Rough figures, taken from calculations and perturbed at random

monoclinic ZrO2, migration of the Si_Zr–V_Zr pair, net charge -4 by approximate r2SCAN → migration barrier (within the (0 1 -1) plane) 4.53 eV
HfO2 [Pca2_1], F at the O position complexed with N at the O position by approximate HSE06 (remark: F_O–N_O(+5) may not be converged) → binding energy (positive if they attract) (F_O(+1) + N_O(+4) → F_O–N_O(+5)) -0.42 eV